Machine-learning estimates, not calculations

Within surrogate HSE06, a F_i interstitial beside Si substituting for Hf in ferroelectric orthorhombic HfO2 is found to have a charge-conserving binding energy for Si_Hf(-2) + F_i(-1) → Si_Hf–F_i(-3) of 0.35 eV.

Within ML-predicted r2SCAN, Ti on interstitial sites in the +4 charge state in SiC (P63mc) (4H) is found to have a diffusion barrier of 2.43 eV.

Within ML-estimated HSE06, one Sb atom in place of a host Si atom adjacent to Be on the Si sublattice in low quartz (SiO2) (remark: shallow levels aren't counted) is found to have a +1/0 level, VBM-referenced of 1.25 eV.

Within ML-predicted r2SCAN, Cd_Al–V_Al pair [-4] in Al2O3 (corundum) is found to have a diffusion barrier of 2.5 eV.

Within surrogate HSE06, an extra, interstitial H atom next to a Ni_i interstitial in zinc-blende GaAs (remark: shallow levels aren't counted) is found to have a transition level for +1/-1 relative to the VBM of 0.82 eV.

One Fe atom in place of a host Ga atom with the Cu interstitial as its nearest neighbour in monoclinic Ga2O3 was studied in surrogate HSE06, where its binding energy (positive if they attract) (Fermi level at mid-gap) equals 0.19 eV.

Within ML-estimated HSE06, Be on In's site next to Ga on O's site in bixbyite In2O3 is found to have an energy lowering upon pairing, Be_In(-1) + Ga_O(+5) → Be_In–Ga_O(+4) of 3.86 eV.